Approximate values from a learned model for possibly hypothetical materials (not first-principles results)

With ML-r2SCAN meta-GGA, we obtain for SrPd3Si5 (R3) a cell volume per atom of 18 Å³ per atom.

Calculations on MgWFe2 (Fm-3m) with ML-DFT (PBEsol) yield a cell volume per atom of 13 Å³ per atom.

With ML-r2SCAN meta-GGA, we obtain for Co4Ga3Cr14Nb5 (R-3m) a cell volume per atom of 13 Å³ per atom.

With ML-r2SCAN+rVV10, we obtain for ScSr3Sb2N2 (R-3) a cell volume per atom of 25 Å³ per atom.

With ML-r2SCAN+rVV10, we obtain for HgFrBrCl2 (P2_1/m) a cell volume per atom of 35 Å³ per atom.

With ML-r2SCAN+U, we obtain for NiCeBaO4 (I4mm) a cell volume per atom of 14 Å³ per atom.

With ML-r2SCAN+rVV10, we obtain for AlScBa2Se5 (Cmc2_1) a cell volume per atom of 28 Å³ per atom.

Calculations on Ba3YGe9Ir6Pt19 (Cmmm) with ML-r2SCAN meta-GGA yield a cell volume per atom of 18 Å³ per atom.

Calculations on Ga4AgGeSb3 (P-43m) with ML-r2SCAN meta-GGA yield a cell volume per atom of 26 Å³ per atom.

With ML-r2SCAN+rVV10, we obtain for SnCdMnI6 (C2) a cell volume per atom of 38 Å³ per atom.

Calculations on GaHgAsBr2 (Fddd) with ML-r2SCAN+rVV10 yield a cell volume per atom of 30 Å³ per atom.

Calculations on RbPdS2O8 (P-1) with ML-r2SCAN meta-GGA yield a cell volume per atom of 14 Å³ per atom.